ML-r2SCAN+rVV10 gives amorphous Sn0.72Zr0.17Ga0.11Ox (remark: a learned potential made the glass) a mass density (ρ) of 6.3 g/cm^3.